Rough figures, taken from calculations and perturbed at random

Compound & Symmetry & Case & Functional & Remark & Result \\
\hline
alpha-aluminum(III) oxide & R$\bar{3}$c & complex of substitutional N on the O site and substitutional Ge on the Al site & approximate HSE06 & - & double donor level (2+/1+) above E$_{v}$ 0.98 eV \\
indium gallium zinc oxide & P2/m & complex of substitutional Mg on the Zn site and substitutional Li on the Zn site, ordered alloy structure & approximate HSE06 & - & donor level (1+/0) above E$_{v}$ 0.82 eV \\
β-gallium sesquioxide & C2/m & complex of a Ga self-interstitial and substitutional N on the O site & approximate HSE06 & - & pair binding energy for E$_{F}$ at midgap (positive if bound) 1.7 eV \\
hafnium zirconate & Pc & complex of an O-site vacancy and substitutional Si on the Hf site, ordered alloy structure & approximate HSE06 & - & pair binding energy for (Si$_{Hf}$–V$_{O}$)$^{1-}$ formed from Si$_{Hf}^{1-}$ + V$_{O}^{0}$ (positive if bound) 0.84 eV \\
rutile (titanium(IV) oxide) & - & complex of substitutional Mg on the Ti site and substitutional F on the O site & approximate HSE06 & sensitive to the host's soft mode & pair binding energy for (F$_{O}$–Mg$_{Ti}$)$^{1-}$ formed from F$_{O}^{1+}$ + Mg$_{Ti}^{2-}$ (positive if bound) 0.03 eV \\
baddeleyite (zirconium(IV) oxide) & - & complex of substitutional Al on the Zr site and substitutional Al on the Zr site & approximate HSE06 & - & pair binding energy for neutral pair from neutral constituents (positive if bound) 2.11 eV \\
HfO2 & P21/c & Ti migration by the interstitial mechanism, monoclinic, charge +4 & approximate r2SCAN & - & migration barrier along [1 0 1] 2.61 eV \\
alpha-quartz SiO2 & P3221 & Zr on Si's site next to interstitial Na & approximate HSE06 & - & pair binding energy for E$_{F}$ at the VBM (positive if bound) 0.2 eV \\